Estimated by a model fitted to DFT

Formula & Theory & Remark & W$_{sep}$ [J/m^2] \\
\hline
Si(110) [Fd-3m]/InGaP$_2$(112) [P-4m2] [zincblende (110)] interface & ML-predicted r²SCAN+rVV10 & - & 2.47 \\
Fm-3m Co2FeAl(111) on I4/m Nb5Se4(100) & ML-predicted r²SCAN+rVV10 & - & 2.37 \\
GaSb(100) [F-43m]/Ag$_2$ZnSnS$_4$(001) [I-42m] interface & ML-predicted r²SCAN+rVV10 & - & 0.75 \\
Zr(10-10) [P6$_3$/mmc]/InTe(100) [Fm-3m] interface & ML-predicted r²SCAN+rVV10 & - & 2.42 \\
Bi$_2$O$_2$Se(101) [I4/mmm]/In$_2$Si$_2$O$_7$(110) [C2/m] interface & ML-predicted r²SCAN+rVV10 & - & 0.64 \\
Pmmn Cu3Al(001) on Pmmn Ag3Sn(100) & ML-predicted r²SCAN+rVV10 & - & 2.23 \\
Cu$_{15}$Si$_4$(100) [I-43d]/MgAu(110) [Pm-3m] interface & ML-predicted r²SCAN+rVV10 & - & 2.3 \\
Sr(001) on MoSi2(001) (molybdenum disilicide structure) & ML-predicted r²SCAN+rVV10 & this method has passed no lab check, and failed one on pairs that react & 2.08 \\
F-43m CdTe(111)A on R3m MoS2(0001) & ML-predicted r²SCAN+rVV10 & - & 0.29 \\
Nb$_2$Se$_3$(10-1) [P2$_1$/m]/GeAsSe(001) [Pnna] interface & ML-predicted r²SCAN+rVV10 & this method failed a lab check: work of separation & 0.27 \\
W$_2$C(010) [Pbcn]/NdAlO$_3$(10-11) [R-3c] interface & ML-predicted r²SCAN+rVV10 & this method failed a lab check: work of separation & 2.16 \\
TiGa$_3$(112) [I4/mmm]/ZnSnAs$_2$(100) [I-42d] interface & ML-predicted r²SCAN+rVV10 & this method failed a lab check: work of separation & 1.42 \\
Fm-3m Al(100) on R-3m SnSb2Te4(0001) & ML-predicted r²SCAN+rVV10 & this method failed a lab check: work of separation & 0.53 \\
F-43m GaAs(110) on Pa-3 MgTe2(110) & ML-predicted r²SCAN+rVV10 & - & 0.77 \\
YMg(111) [Pm-3m]/Tm(0001) [P6$_3$/mmc] interface & ML-predicted r²SCAN+rVV10 & - & 2.11 \\
ZrRh$_3$(110) [Pm-3m]/PrScO$_3$(100) [Pnma] interface & ML-predicted r²SCAN+rVV10 & this method failed a lab check: work of separation & 2.28 \\